Rough figures, taken from calculations and perturbed at random.

Within the approximate HSE06 approximation, the (0/-) charge transition level below the CBM for an Al-on-Zr substitution next to a vacant O site in monoclinic ordered Hf0.5Zr0.5O2 (Pc, ordered alloy phase) takes the value 1.23 eV.
Going by approximate HSE06, the donor ionization energy (+/0) for a Be-on-Si substitution next to an interstitial O atom in 4H-SiC (P6_3mc) (remark: Be_Si–O_i can rearrange into a lower defect; at or just beyond a band edge in HSE06) should be about 3.0 eV.
In the approximate HSE06 description of a Cl-on-O substitution next to a N-on-O substitution in baddeleyite (ZrO2) (remark: Cl_O–N_O(+5) may not be converged), the (5+/3+) charge transition level below the CBM is about 4.32 eV.
Estimated (0/-) charge transition level below the CBM for a Cl-on-C substitution next to a Si-on-C antisite in 4H-SiC (approximate HSE06): -0.58 eV.
The approximate HSE06 functional places the donor ionization energy (+/0) for an Al-on-Y substitution next to a vacant O site in bixbyite Y2O3 at 0.9 eV.
The (0/-) charge transition level below the CBM obtained with approximate HSE06 for a vacant Mg site next to an interstitial H atom in B1 MgO is 5.7 eV.
The (0/-) charge transition level below the CBM that approximate HSE06 assigns to a N-on-O substitution in cubic Y2O3 is about 2.9 eV.
Note that the approximate HSE06 donor ionization energy (+/0) for N vacancy in wurtzite GaN (P63mc) is -0.3 eV.
For a Se substitutional next to an interstitial Ni atom in diamond cubic Si (Fd-3m), approximate HSE06 gives the donor ionization energy (+/0) as about -0.07 eV.
For a N-on-O substitution next to a vacant O site in cubic Y2O3 (Ia-3), the (0/-) charge transition level below the CBM at the approximate HSE06 level of theory is about 0.4 eV.
Here the (-/2-) charge transition level below the CBM for a F-on-O substitution next to an Y-on-Al substitution in α-Al2O3 (R-3c) (remark: some electrons of F_O–Y_Al(-2) may be the host's own) is given by approximate HSE06 as 0.5 eV.
The approximate HSE06 functional places the (0/-) charge transition level below the CBM for a Ga-on-Ti substitution in rutile TiO2 (P4_2/mnm) (remark: sensitive to the host's soft mode) at 3.41 eV.
Checked the approximate HSE06 (3-/5-) charge transition level below the CBM for a vacant Zr site next to an interstitial H atom in monoclinic ZrO2 (remark: the host may rearrange around v_Zr–H_i(-5); v_Zr–H_i(-5) may not be converged; at or just beyond a band edge in HSE06) and got about -0.3 eV.
The (+/-) charge transition level below the CBM for a vacant Zn site next to an interstitial H atom in zinc blende ZnS (F-43m) (remark: the host may rearrange around v_Zn–H_i(+1)), according to approximate HSE06, is 3.0 eV.
